Surrogate-model predictions

At the ML-r2SCAN level, the +3 state of Ni_int in rutile TiO2 shows a hopping barrier for long-range diffusion of 0.87 eV. According to ML-estimated HSE06, interstitial Fe carrying total charge 0 in ZnSe (F-43m) (zinc-blende) has a migration enthalpy of 0.52 eV.